Surrogate-model predictions for real and hypothetical materials (not calculations)

crystal, method, remark, conduction band offset ΔEc (positive if lower in the first layer) [eV]
junction between Ba0.5Pb0.5SnO3 and LaGaO3 on BaSnO3(001), an ML model of a dielectric-dependent hybrid with spin–orbit coupling, this method failed a lab check, 2.2
junction between SrZr0.25Hf0.75O3 and PbZr0.25Ge0.75O3 on SrHf0.25Ti0.75O3(001), an ML model of a dielectric-dependent hybrid with spin–orbit coupling, this method failed a lab check, -1.9
junction between BaHf0.5Ge0.5O3 and Ba0.5Ca0.5Hf0.75Ge0.25O3 on Ba0.5Pb0.5Sn0.5Ti0.5O3(001), an ML model of a dielectric-dependent hybrid with spin–orbit coupling, this method failed a lab check, -0.3
β-AlGaO3/β-Al0.25In0.25Ga1.5O3 on β-Al0.5Ga1.5O3(−201), an ML model of a dielectric-dependent hybrid with spin–orbit coupling, this method failed a lab check, -0.8
junction between Sr0.5Ca0.5HfO3 and Sr0.5Pb0.5HfO3 on K0.5Ag0.5TaO3(001), an ML model of a dielectric-dependent hybrid with spin–orbit coupling, this method failed a lab check, -1.3
AgNbO3/KTaO3 on SrSnO3(001), an ML model of a dielectric-dependent hybrid with spin–orbit coupling, this method failed a lab check, 0.7
junction between β-AlGaO3 and β-Al1.5Ga0.5O3 on β-Al0.5Ga1.5O3(−201), an ML model of a dielectric-dependent hybrid with spin–orbit coupling, this method failed a lab check, 0.4
junction between β-Al1.5Ga0.5O3 and β-In0.25Ga1.75O3 on β-AlIn0.25Ga0.75O3(001), an ML model of a dielectric-dependent hybrid with spin–orbit coupling, this method failed a lab check, -1.5
PbHfO3/SrZr0.5Hf0.5O3 on KTaO3(001), an ML model of a dielectric-dependent hybrid with spin–orbit coupling, this method failed a lab check, 1.9
β-Al1.25Ga0.75O3/β-Al1.5Ga0.5O3 on β-Ga2O3(001), an ML model of a dielectric-dependent hybrid with spin–orbit coupling, this method failed a lab check, 0.2
junction between NaTaO3 and Ba0.5Pb0.5Hf0.5Ti0.5O3 on Ba0.5Pb0.5SnO3(001), an ML model of a dielectric-dependent hybrid with spin–orbit coupling, this method failed a lab check, 0.3
Ba0.5Ca0.5TiO3/Ba0.5Pb0.5ZrO3 on BiScO3(001), an ML model of a dielectric-dependent hybrid with spin–orbit coupling, this method failed a lab check, 1.2
β-Al0.5In0.5GaO3/β-AlGaO3 on β-Ga2O3(010), an ML model of a dielectric-dependent hybrid with spin–orbit coupling, this method failed a lab check, 1.2
junction between KNbO3 and BaZrO3 on AgTa0.75Nb0.25O3(001), an ML model of a dielectric-dependent hybrid with spin–orbit coupling, this method failed a lab check, 2.1
junction between LaInO3 and PbSnO3 on KNbO3(001), an ML model of a dielectric-dependent hybrid with spin–orbit coupling, this method failed a lab check, -1.5
junction between β-Al1.25In0.25Ga0.5O3 and β-In0.25Ga1.75O3 on β-Al0.5Ga1.5O3(001), an ML model of a dielectric-dependent hybrid with spin–orbit coupling, this method failed a lab check, -0.8
junction between β-Al1.5In0.5O3 and β-Al1.25In0.25Ga0.5O3 on β-Al0.75Ga1.25O3(001), an ML model of a dielectric-dependent hybrid with spin–orbit coupling, this method failed a lab check, -0.1
junction between β-Ga2O3 and β-Al1.25Ga0.75O3 on β-In0.25Ga1.75O3(−201), an ML model of a dielectric-dependent hybrid with spin–orbit coupling, this method failed a lab check, 1.0
BaSn0.25Ti0.75O3/SrSnO3 on SrTiO3(001), an ML model of a dielectric-dependent hybrid with spin–orbit coupling, this method failed a lab check, 0.4
junction between NaTaO3 and KTa0.5Nb0.5O3 on GdScO3(001), an ML model of a dielectric-dependent hybrid with spin–orbit coupling, this method failed a lab check, -0.8
junction between NaSbO3 and BiGaO3 on NdGaO3(001), an ML model of a dielectric-dependent hybrid with spin–orbit coupling, this method failed a lab check, 1.6
junction between SrSnO3 and SrZrO3 on KNbO3(001), an ML model of a dielectric-dependent hybrid with spin–orbit coupling, this method failed a lab check, 1.6
junction between BaZr0.75Ti0.25O3 and YGa0.75Lu0.25O3 on KTaO3(001), an ML model of a dielectric-dependent hybrid with spin–orbit coupling, this method failed a lab check, 1.8
junction between PbTiO3 and K0.5Ag0.5TaO3 on K0.5Ag0.5TaO3(001), an ML model of a dielectric-dependent hybrid with spin–orbit coupling, this method failed a lab check, 0.3
junction between SrSnO3 and Sr0.5Pb0.5SnO3 on SrHfO3(001), an ML model of a dielectric-dependent hybrid with spin–orbit coupling, this method failed a lab check, 0.1
junction between SrHf0.5Sn0.5O3 and KTa0.25Sb0.75O3 on SrTiO3(001), an ML model of a dielectric-dependent hybrid with spin–orbit coupling, this method failed a lab check, -3.6
junction between SrHfO3 and Ba0.5Pb0.5Hf0.75Ti0.25O3 on SrZrO3(001), an ML model of a dielectric-dependent hybrid with spin–orbit coupling, this method failed a lab check, -1.7
junction between SrHf0.75Sn0.25O3 and PbHf0.75Sn0.25O3 on SrSnO3(001), an ML model of a dielectric-dependent hybrid with spin–orbit coupling, this method failed a lab check, -2.0
β-AlGaO3/β-Al1.5Ga0.5O3 on β-Al0.5Ga1.5O3(001), an ML model of a dielectric-dependent hybrid with spin–orbit coupling, this method failed a lab check, 0.4
junction between β-Al2O3 and β-AlGaO3 on β-Al1.25In0.5Ga0.25O3(010), an ML model of a dielectric-dependent hybrid with spin–orbit coupling, this method failed a lab check, -0.9
junction between Ba0.5Sr0.5HfO3 and LaGaO3 on KNb0.75Sb0.25O3(001), an ML model of a dielectric-dependent hybrid with spin–orbit coupling, this method failed a lab check, -0.1
junction between KTa0.75Nb0.25O3 and PbZrO3 on AgTa0.25Sb0.75O3(001), an ML model of a dielectric-dependent hybrid with spin–orbit coupling, this method failed a lab check, 0.9